CaLa3Ag3Au9 (Pmmn) by ML-r2SCAN meta-GGA -> estimated bandgap 0.00 eV